Neural-network predictions for known or invented materials (not simulated directly):

With ML-HSE06 + spin-orbit coupling, we obtain for a Si0.75Ge0.125Sn0.125/Si1−xGex (x = 0.25) heterostructure on Si0.84375Ge0.15625(110) (remark: this method failed a lab check) a VBO (Si0.75Ge0.125Sn0.125 relative to Si0.75Ge0.25) of 0.4 eV.
With ML-HSE06, we obtain for the (110) facet of Mg3As2O8 in Cmce (from the bulk band edges) a valence band maximum below the vacuum level of 9.4 eV.